Predictions of a model fitted to DFT for real and hypothetical materials

crystal; space group; method; lowest plasmon [eV]
CaAu2InGe; Imm2; ML-DFT-r2SCAN; 11.9
LaMg5Pt2; Immm; ML-DFT-r2SCAN; 10.8
Ag8Zn2Al; Immm; ML-DFT-r2SCAN; 7.9
ScBiAs2; P4/nmm; ML-DFT-r2SCAN; 16.6
Sc2PdIn2; P4/mbm; ML-DFT-r2SCAN; 12.3
ScRu2MnGa4; I4/mmm; ML-DFT-r2SCAN; 17.4
Ca6Y20Al9Sn3Ge2; Pmm2; ML-DFT-r2SCAN; 13.0
SrScAgGa; R3m; ML-DFT-r2SCAN; 10.9
ZrScCuIrC; R-3m; ML-DFT-r2SCAN; 14.2
Pr3Ga2Ni; P4/mmm; ML-DFT-r2SCAN; 12.5
ScMo2O6; P2_1/c; ML-DFT-r2SCAN; 4.9
Tc3Ge; C2/m; ML-DFT-r2SCAN; 22.4
Zr2AsSe6; C2/m; ML-r2SCAN+rVV10; 18.1
Al5Ru4Pd; P4/mmm; ML-DFT-r2SCAN; 21.2
Ta4GaC3; P42/mnm; ML-DFT-r2SCAN; 22.6
Ba15Sr10Si10Ag6; Cmmm; ML-DFT-r2SCAN; 9.2
La2Ti7InCo14; I4/mmm; ML-DFT-r2SCAN; 13.4
La3Co3In; Cmcm; ML-DFT-r2SCAN; 11.8
TiCoB; P-62m; ML-DFT-r2SCAN; 19.4
Mn2SnGeMo2Os2; R3m; ML-DFT-r2SCAN; 20.2
LaNi2In7; I4/mmm; ML-DFT-r2SCAN; 12.1
Sr2Ag3ZnSn4; P-4m2; ML-DFT-r2SCAN; 11.6
Ta9V2Fe3Co2Mo6W6; I4/mmm; ML-DFT-r2SCAN; 19.6
Eu4BiAs2; I4_1/amd; ML-r2SCAN+rVV10; 12.5